Machine-learning estimates, not calculations

Compound & Theory & Remark & Work of separation [J/m²] \\
\hline
film of cubic SrMg(110) on orthorhombic FeAs$_2$(010) & estimated r²SCAN+rVV10 & this method failed a lab check: work of separation & 1.7 \\
film of cubic TmTl(111) on cubic BN(111)A & estimated r²SCAN+rVV10 & this method failed a lab check: work of separation & 3.06 \\
P63/mmc Re(10-10) on I4/mcm BaTe2(100) & estimated r²SCAN+rVV10 & this method failed a lab check: work of separation & 1.98 \\
P4/mmm MnIr(110) on I-42d AgInSe2(110) & estimated r²SCAN+rVV10 & this method failed a lab check: work of separation & 1.98 \\
film of cubic Rh(100) on tetragonal BaMoO$_4$(101) & estimated r²SCAN+rVV10 & this method failed a lab check: work of separation & 0.88 \\
film of tetragonal Gd$_2$BiO$_2$(103) on orthorhombic Ta$_5$B$_6$(010) & estimated r²SCAN+rVV10 & - & 2.04 \\
Imm2 Cu2GeTe3(010) on P213 ZrOS(100) & estimated r²SCAN+rVV10 & this method failed a lab check: work of separation & 0.78 \\
V(110) bonded to antifluorite-structured Na$_2$O(110) & estimated r²SCAN+rVV10 & this method failed a lab check: a work of adhesion's change between two substrates & 1.77 \\
film of cubic BaSe(100) on tetragonal SmSF(001) & estimated r²SCAN+rVV10 & - & 0.31 \\
film of hexagonal YGa$_2$(10-11) on tetragonal SrS$_2$(100) & estimated r²SCAN+rVV10 & this method failed a lab check: work of separation & 1.98 \\
film of cubic Na(110) on cubic CdO(100) & estimated r²SCAN+rVV10 & this method failed a lab check: work of separation & 1.02 \\
Cmcm TaB(001) on P63/mmc Zr3Al3C5(0001) & estimated r²SCAN+rVV10 & - & 3.26 \\
film of hexagonal La(0001) on monoclinic TaAs$_2$(10-1) & estimated r²SCAN+rVV10 & - & 2.68 \\
film of orthorhombic CaH$_2$(011) on tetragonal CaHBr(001) & estimated r²SCAN+rVV10 & - & 0.25 \\
film of cubic Rb$_2$O(110) on tetragonal Sr$_4$As$_2$O(001) & estimated r²SCAN+rVV10 & - & 0.7 \\
film of hexagonal Ho(10-11) on orthorhombic SrY$_2$O$_4$(001) & estimated r²SCAN+rVV10 & this method failed a lab check: work of separation & 1.82 \\